LuCdAsS (space group C2/m), (10-2) surface | ML-r2SCAN+rVV10 | VBM depth below vacuum: 4.9 eV
Al3BC3 (space group Pnma, no. 62), Li_i | ML-r2SCAN with HSE06 band edges (remark: further charges may be stable) | ε(0/+) − Ev: 2.3 eV
Ti2ZrO (space group Cmmm, no. 65) | ML-r2SCAN+rVV10 | bulk modulus: 162 GPa
InxGa1−xAs (x = 0.5)/In0.125Al0.875As0.5Sb0.5 heterojunction, (001) orientation, at the in-plane lattice constant of In0.232Ga0.768As | ML-HSE06 + spin-orbit coupling (remark: this method failed a lab check) | valence band lineup (In0.5Ga0.5As measured from In0.125Al0.875As0.5Sb0.5): -0.1 eV
Mg2UN3 (space group C2/m), N and U on each other's sites, charge: 0 | ML-r²SCAN | formation energy of a close antisite pair: 9.2 eV
amorphous Y0.63Si0.29Ti0.08O0.914N0.514 | ML-r²SCAN (remark: a learned potential made the glass) | ΔE_form: -2.8 eV/atom
Cs2KScBr6 (space group Fm-3m) | ML-r2SCAN+rVV10 | static relative permittivity: 8
amorphous La0.44Si0.37Al0.19O0.896N0.526 | ML-r²SCAN (remark: a learned potential made the glass) | estimated bandgap energy with band tails included: 3.0 eV
amorphous Pb83In12As5 (at.%) | ML-r²SCAN (remark: a learned potential made the glass) | DC dielectric constant: 27
P63/mmc WSe2(0001) on Im-3 IrP3(110) | ML-r2SCAN+rVV10 with HSE06 band edges | valence band lineup (WSe2 measured from IrP3): -1.1 eV
Zr2LiTe3 (space group Immm, no. 71) | ML-r²SCAN | estimated bandgap energy: 0.0 eV
Bi3Cu4Sr (space group F-43m, no. 216) | ML-r2SCAN, from the Fermi surface | direction-averaged plasma frequency: 3.8 eV